These calculated values have been blurred a little, so none is exact

| Formula | Space group | Case | Theory | Remark | Result |
|---|---|---|---|---|---|
| ZrN | Fm-3m | F migration by the vacancy mechanism, rock-salt, on N's site, paired with a vacancy of N | approximate r2SCAN | - | barrier to long-range migration in three dimensions 2.27 eV |
| TaN | P-6m2 | Mn migration by the vacancy mechanism, WC-type, on Ta's site, paired with a vacancy of Ta | approximate r2SCAN | - | migration barrier within the (0 0 1) plane 3.19 eV |
| Ga2O3 | C2/m | C migration by the interstitial mechanism, β-phase, charge +4 | approximate HSE06 | - | migration barrier height along [0 1 0] 1.63 eV |
| bixbyite In2O3 | Ia-3, no. 206 | Au_{i} migration, charge state +1 | approximate r2SCAN | - | barrier to long-range migration in three dimensions 0.83 eV |
| rutile GeO2 | P42/mnm, no. 136 | Fe_{i} migration, charge state +3, unpaired electrons: 1 | approximate HSE06 | By the program's test, r2SCAN's top is a crossing of two electronic states, and not a smooth saddle; If the spin changes on the way, to 3 unpaired electrons, the barrier in r2SCAN in the smaller cell could be as low as 1.03 eV; If the spin changes on the way, to 5 unpaired electrons, the barrier in r2SCAN could be as low as 0.42 eV; In HSE06 the form with 5 unpaired electrons is 0.19 eV lower, and its own barrier is 0.32 eV | migration barrier height along [0 0 1] 1.74 eV |
| zinc-blende ZnTe | F-43m, no. 216 | K_{i} migration, charge state +1 | approximate HSE06 | The lowest form's or the saddle's largest moves, in the smaller cell and then in HSE06, add up to over 0.8 Å, so HSE06's value is less sure | barrier to long-range migration in three dimensions 1.45 eV |
| bixbyite Sc2O3 | Ia-3, no. 206 | Ta_{i} migration, charge state +5 | approximate r2SCAN | r2SCAN's barrier changed by -0.33 eV from the smaller supercell to the larger, so it may not be converged in the cell's size | barrier to long-range migration in three dimensions 2.98 eV |
| rutile TiO2 | P42/mnm, no. 136 | Au_{i} migration, charge state +1 | approximate HSE06 | - | migration barrier height along [0 0 1] 0.47 eV |
| zinc-blende ZnSe | F-43m, no. 216 | P_{i} migration, charge state -1 | approximate r2SCAN | - | barrier to long-range migration in three dimensions 0.85 eV |